Compound & Symmetry & Functional & Remark & Result \\
\hline
Na2NiTiO4 & P2/c & ML-r²SCAN+U & - & hole effective mass 3.8 m0 \\
AgNbO3/LaScO3 on Y0.5Bi0.5ScO3(001) & - & an ML model of a dielectric-dependent hybrid with spin–orbit coupling & this method failed a lab check & valence band discontinuity ΔEv (positive if higher in AgNbO3) 0.85 eV \\
junction between Sr0.5Pb0.5Hf0.5Ge0.5O3 and CaSnO3, pseudomorphic on SrZrO3(001) & - & an ML model of a dielectric-dependent hybrid with spin–orbit coupling & this method failed a lab check & valence band discontinuity ΔEv (positive if higher in Sr0.5Pb0.5Hf0.5Ge0.5O3) 1.27 eV \\
I4/mmm Na2HgO2(110) on I-42d CuGaS2(110) & - & ML-r²SCAN+rVV10 with HSE06 band edges & - & valence band discontinuity ΔEv (positive if higher in Na2HgO2) -1.91 eV \\